Estimated by a model fitted to DFT

When a complex of Re substituting for C and As substituting for Si (Re_C–As_Si) in 4H-SiC is calculated with ML-estimated HSE06 hybrid DFT, the E_bind for p-type limit, EF = Ev (energy released on pairing) is -1.47 eV.
We ran surrogate HSE06 hybrid DFT on Na on Hf's site next to Si on Hf's site in HfO2 (Pca21) and found that its E_bind for Na_Hf³⁻ + Si_Hf²⁻ -> (Na_Hf–Si_Hf)⁵⁻ (energy released on pairing) is -0.41 eV.
We ran surrogate HSE06 hybrid DFT on a complex of interstitial Na and La substituting for Al (Na_i–La_Al) in α-Al2O3 (R-3c) and found that its E_bind for La_Al²⁺ + Na_i¹⁺ -> (La_Al–Na_i)³⁺ (energy released on pairing) is -0.29 eV.